Surrogate-model predictions

estimated HSE06 hybrid DFT run on α-quartz SiO2 in P3221, Li on Si's site next to interstitial F finished: binding energy E_b (energy cost of separating the pair) for Li_Si³⁻ + Fᵢ¹⁻ -> (Li_Si–Fᵢ)⁴⁻ = -1.56 eV
ML-predicted HSE06 hybrid DFT run on monoclinic HfO2 in P21/c, Al on Hf's site next to interstitial N finished: binding energy E_b (energy cost of separating the pair) for Fermi level at the host's own trapped hole's level = 2.31 eV
ML-estimated HSE06 hybrid DFT run on wurtzite GaN in P6₃mc, C-La pair (C_Ga–La_Ga) finished: binding energy E_b (energy cost of separating the pair) for neutral pair from neutral constituents = 1.04 eV
estimated r2SCAN meta-GGA run on zinc-blende GaSb in F-43m, diffusion of the Ti_Ga-V_Ga complex, q=0 finished: migration barrier = 1.6 eV
ML-HSE06 hybrid DFT run on β-Si₃N₄ in P6₃/m, Be-Sn pair (Be_Si–Sn_Si) finished: binding energy E_b (energy cost of separating the pair) for Be_Si²⁻ + Sn_Si⁰ -> (Be_Si–Sn_Si)²⁻ = 0.13 eV
ML-estimated HSE06 hybrid DFT run on β-Ga2O3 in C2/m, La on Ga's site next to a vacancy of Ga finished: binding energy E_b (energy cost of separating the pair) for La_Ga⁰ + V_Ga¹⁻ -> (La_Ga–V_Ga)¹⁻ = 1 eV
ML-r2SCAN meta-GGA run on SiC in P63mc, Re migration by the interstitial mechanism, 4H, charge 0 finished: migration barrier = 2.09 eV
ML-predicted HSE06 hybrid DFT run on m-ZrO₂, H-Mn pair (Hᵢ–Mnᵢ) finished: binding energy E_b (energy cost of separating the pair) for Hᵢ¹⁺ + Mnᵢ⁰ -> (Hᵢ–Mnᵢ)¹⁺ = 0.28 eV
ML-r2SCAN meta-GGA run on zinc-blende InP in F-43m, diffusion of interstitial Ni, q=+2 finished: migration barrier = 0.9 eV
estimated r2SCAN meta-GGA run on WS2 in P63/mmc, Pd migration by the interstitial mechanism, bulk 2H, charge +1 finished: migration barrier = 0.8 eV
surrogate HSE06 hybrid DFT run on 2H-WSe₂, Mo-Re pair (Mo_W–Re_W) finished: binding energy E_b (energy cost of separating the pair) for Mo_W⁰ + Re_W¹⁺ -> (Mo_W–Re_W)¹⁺ = -0.16 eV
estimated HSE06 hybrid DFT run on α-Al2O3 in R-3c, Li on Al's site next to Si on Al's site (remark: shallow levels aren't counted) finished: (2+/1+) CTL above the VBM = 0.41 eV
ML-estimated HSE06 hybrid DFT run on BN in F-43m, interstitial F next to interstitial Na (remark: shallow levels aren't counted) finished: (1+/0) CTL above the VBM = 0.69 eV
estimated HSE06 hybrid DFT run on zinc-blende GaAs in F-43m, F-Ga pair (F_As–Gaᵢ) finished: binding energy E_b (energy cost of separating the pair) for F_As⁰ + Gaᵢ¹⁺ -> (F_As–Gaᵢ)¹⁺ = 2.24 eV
ML-estimated HSE06 hybrid DFT run on ZrHfO₄ in Pc, Ag-La pair (Ag_Zr–La_Zr), ordered alloy structure (remark: shallow levels aren't counted) finished: (2-/3-) CTL above the VBM = 1.96 eV
ML-HSE06 hybrid DFT run on wurtzite BeO in P6₃mc, diffusion of the Fe_Be-V_Be complex, q=-2 finished: migration barrier = 2.05 eV